Surrogate-model predictions for materials that may not exist (not first-principles results)

## Y3Mg8ZrCo4 [P1]
ML-PBEsol+SOC results
bulk resistivity at room temperature: 86 μΩ cm

## Nb3S [I-42m]
ML-r2SCAN results
bulk resistivity at room temperature: 185 μΩ cm